Surrogate-model predictions

formula, theory, remark, result
R-3 MgTiO3(10-14) on Fm-3m RbI(110), ML-r2SCAN+rVV10, -, work per unit area to separate the interface into two free surfaces 0.59 J/m^2
orthorhombic SrZnO2(001)/palmierite-type Sr3V2O8(0001) interface, ML-r2SCAN+rVV10, -, work per unit area to separate the interface into two free surfaces 1.15 J/m^2
rhombohedral Sb(0001)/foordite SnNb2O6(001) interface, ML-r2SCAN+rVV10, this method failed a lab check: work of separation, work per unit area to separate the interface into two free surfaces 0.3 J/m^2
tetragonal LaCuOSe(101)/orthorhombic RuGa2(111) interface, ML-r2SCAN+rVV10, -, work per unit area to separate the interface into two free surfaces 1.13 J/m^2
P42/mnm SnO2(101) on I41/a BaMoO4(101), ML-r2SCAN+rVV10, -, work per unit area to separate the interface into two free surfaces 0.95 J/m^2
rhombohedral Ni3Se2(10-11)/hexagonal SrIn2P2(0001) interface, ML-r2SCAN+rVV10, this method failed a lab check: work of separation, work per unit area to separate the interface into two free surfaces 1.33 J/m^2
hexagonal Mo2GaC(10-12)/tetragonal Hf2Ge(211) interface, ML-r2SCAN+rVV10, -, work per unit area to separate the interface into two free surfaces 3.38 J/m^2
orthorhombic CrB(111)/tetragonal Mo2N(100) interface, ML-r2SCAN+rVV10, -, work per unit area to separate the interface into two free surfaces 3.87 J/m^2
hexagonal Ta2GaC(0001)/NaCl-type InTe(110) interface, ML-r2SCAN+rVV10, -, work per unit area to separate the interface into two free surfaces 2.62 J/m^2
La(111)/Ti2N(111), ML-r2SCAN+rVV10, "this method has passed no lab check, and failed one on pairs that react", reversible work per unit area to separate the interface into two free surfaces 2.24 J/m^2
Pnma LaScO3(111) on C2/m ZnV2O6(201), ML-r2SCAN+rVV10, -, work per unit area to separate the interface into two free surfaces 1.86 J/m^2
Li(110)/La2SiO5(100), ML-r2SCAN+rVV10, this method failed a lab check: a work of adhesion's change between two substrates, reversible work per unit area to separate the interface into two free surfaces 1.04 J/m^2